We used a machine-learned model to estimate what the named method would give for every value below; these are not calculations or measurements. Some random noise has been added.

Note on an overlayer of Sn(100) on TaN(110) (rock salt structure) with an amount of B equivalent to 0.62 ML at the buried interface (remark: not checked against measurements): work of separation (relaxed separated slabs minus the joined interface, per unit area, with the impurity on its preferred side) with ML-estimated r2SCAN is 0.90 J/m2.
According to ML-estimated HSE06, the binding energy (drop in energy from two distant neutral defects to one neutral pair) for substitutional Mo on the In site in the first coordination shell of the F interstitial in In0.5Ga0.5As, with In and Ga in alternate (001) planes (the real alloy is mostly random) equals 1.50 eV.
Property: neutral-pair binding energy; system: one F atom in place of a host O atom immediately neighbouring an extra C atom between lattice sites in SnO; ML-estimated HSE06 value: about 0.11 eV.
The entry for Tl(0001) in contact with ZrC(001) (rock salt structure) across an interface containing 1.4e15 atoms/cm² of B (remark: this method has passed no lab check, and failed one on pairs that react) records the ML-estimated r2SCAN+rVV10 relaxed work of separation as 1.0 J/m².
With exchange and correlation described by ML-estimated r2SCAN, the segregation energy (dopant energy at the best interface site minus that inside the semiconductor) for the Zr interstitial at the buried interface of Sr5Ge3 (relaxed from COD 8101451)-covered Si(110) (remark: an idealized interface) is about -1.8 eV.
The entry for one Au atom in an interstitial position and the Cd_Cu substitutional defect in adjacent positions in the cuprite Cu2O lattice (remark: all defects neutral) records the ML-estimated HSE06 binding energy as about 1.7 eV.
In ML-estimated r2SCAN, the bulk-to-interface transfer energy (dopant energy at the best interface site minus that in the semiconductor) associated with the As_Si substitutional defect at an interface site in the ZrGe2/Si(001) stack (remark: an idealized interface) is -0.5 eV.
Applied to the Ir(111)/LaPO4(001) (monazite structure) boundary decorated with B at 8.7 atoms per nm² (remark: this method failed a lab check: a work of adhesion's change between two substrates), ML-estimated r2SCAN+rVV10 gives the relaxed work of separation (cost per unit area of detaching the film, with the impurity on the more favourable face) as 0.87 J/m2.
For a single Ru interstitial at the Si(111) face beneath a layer of TiB2 (remark: an idealized interface), ML-estimated r2SCAN gives the bulk-to-interface segregation energy as -2.3 eV.
[ML-estimated HSE06] The trap binding energy (last interstitial only, all species neutral, positive if trapped) for one Pt atom in an interstitial position attached to a complex of one vacancy and three Sn on adjoining lattice sites in Ge is about 2.94 eV.
The value we adopt for the ML-estimated HSE06 defect binding energy (pair and separate parts all uncharged, positive means bound) of As occupying one O site and the H-on-O substitution side by side in litharge-type SnO is 0.4 eV.
The ML-estimated HSE06 result for the overall binding energy of a dopant-vacancy complex of composition BGa2V in silicon (remark: all defects neutral) is 3.39 eV.
Next is Pt (fcc) on Si(001) with the Cu_i defect at the interface (remark: an idealized interface), where ML-estimated r2SCAN puts the interfacial dopant segregation energy at -1.9 eV.
